* NaYSe2 (space group R-3m), at 300 K: ML-DFT (r2SCAN) median free path (heat carriers) 16 nm
* lead(II) phosphate (space group C2/c): ML-r2SCAN+rVV10 shifted to the HSE06 gap Abbe number 32
* C2 N2 O2 Zn1 (space group C2/m): ML-hybrid DFT (HSE06) reflectance below the gap 0.07
* Ba1 O8 V1 W2 (space group C2/m), 300 K: ML-r2SCAN+U tunnelling percent of conductivity 15
* Cs2 Fe1 I1 O6 (space group P2<sub>1</sub>/c): ML-r2SCAN shifted to the HSE06 gap birefringence at long wavelengths 0.03
* Ca2 Co3 Si1 (space group R-3m): ML-DFT (r2SCAN) interband ε2 (0.5 eV) 49
* Ca1 Co1 Mg1 (space group Cmcm): ML-DFT (r2SCAN) largest spin moment within a sphere 1.7 μB
* Bi3 Cs6 F18 K2 Na1 (space group Cc): ML-r2SCAN+rVV10 shifted to the HSE06 gap refractive index at long wavelengths 1.56